Surrogate-model predictions

## tetragonal MgF₂(100) deposited on rhombohedral CuCrO₂(11̄02)
surrogate r2SCAN+rVV10 results
work of separation per unit area: 0.89 J/m²

## hexagonal ZrNi₃(101̄0) deposited on cubic CeO₂(111)
surrogate r2SCAN+rVV10 results
remark: this method failed a lab check: work of separation
work of separation per unit area: 2.16 J/m²

## cubic Co₂MnSn(110) deposited on tetragonal GeO₂(110)
surrogate r2SCAN+rVV10 results
remark: this method failed a lab check: work of separation
work of separation per unit area: 1.57 J/m²

## C2/m BiSe2(10-1) on Pnma LaAsTe(101)
surrogate r2SCAN+rVV10 results
work of separation per unit area: 1.34 J/m²

## R-3 CaSnO3(01-12) on Cmc21 BaMgF4(010)
surrogate r2SCAN+rVV10 results
work of separation per unit area: 0.85 J/m²

## hexagonal Hf₂S(101̄2) deposited on tetragonal ZnF₂(110)
surrogate r2SCAN+rVV10 results
remark: this method failed a lab check: work of separation
work of separation per unit area: 2.34 J/m²

## Pna21 BeSiN2(100) on Cmc21 Si2N2O(100)
surrogate r2SCAN+rVV10 results
work of separation per unit area: 3.87 J/m²

## Im-3m Na(110) on Pnma TiB(001)
surrogate r2SCAN+rVV10 results
work of separation per unit area: 1.21 J/m²

## hexagonal LaZn₅(112̄1) deposited on cubic ZrRu(110)
surrogate r2SCAN+rVV10 results
work of separation per unit area: 2.98 J/m²

## Ru(0001) in contact with VN(001)
surrogate r2SCAN+rVV10 results
remark: this method has passed no lab check, and failed one on pairs that react
interface separation energy: 2.86 J/m²

## cubic GaP(110) deposited on cubic PbTe(100)
surrogate r2SCAN+rVV10 results
work of separation per unit area: 0.4 J/m²

## P42/mnm CrO2(100) on P-62m CaAgAs(10-10)
surrogate r2SCAN+rVV10 results
remark: this method failed a lab check: work of separation
work of separation per unit area: 1.71 J/m²

## orthorhombic ZrSi(001) deposited on orthorhombic Ag₂BaSnS₄(010)
surrogate r2SCAN+rVV10 results
remark: this method failed a lab check: work of separation
work of separation per unit area: 1.48 J/m²

## cubic CuAu₃(100) deposited on cubic V₃Si(100)
surrogate r2SCAN+rVV10 results
work of separation per unit area: 3.82 J/m²

## Fd-3m YPt2(100) on P21/m ZrSe3(001)
surrogate r2SCAN+rVV10 results
remark: this method failed a lab check: work of separation
work of separation per unit area: 1.49 J/m²

## cubic PrMg(110) deposited on hexagonal AlB₂(0001)
surrogate r2SCAN+rVV10 results
work of separation per unit area: 3.21 J/m²

## orthorhombic ScSi(111) deposited on trigonal TiSe₂(0001)
surrogate r2SCAN+rVV10 results
work of separation per unit area: 0.94 J/m²

## orthorhombic Pt₃Ge₂(100) deposited on tetragonal K₂HgO₂(110)
surrogate r2SCAN+rVV10 results
remark: this method failed a lab check: work of separation
work of separation per unit area: 1 J/m²

## cubic Pt(100) deposited on tetragonal XeIF₇(001)
surrogate r2SCAN+rVV10 results
remark: this method failed a lab check: work of separation
work of separation per unit area: 0.3 J/m²

## tetragonal Ta₂Ni(110) deposited on orthorhombic ScAlO₃(110)
surrogate r2SCAN+rVV10 results
remark: this method failed a lab check: work of separation
work of separation per unit area: 3.1 J/m²

## cubic CuS₂(100) deposited on tetragonal BaWO₄(001)
surrogate r2SCAN+rVV10 results
remark: this method failed a lab check: work of separation
work of separation per unit area: 0.56 J/m²

## hexagonal Y₅Si₃(101̄0) deposited on tetragonal Sn(101)
surrogate r2SCAN+rVV10 results
work of separation per unit area: 2.33 J/m²

## Pnma SrCaSi(001) on P-3m1 SrMg2Sb2(0001)
surrogate r2SCAN+rVV10 results
work of separation per unit area: 1.29 J/m²

## hexagonal WN(101̄0) deposited on rhombohedral CuInO₂(112̄0)
surrogate r2SCAN+rVV10 results
remark: this method failed a lab check: work of separation
work of separation per unit area: 1 J/m²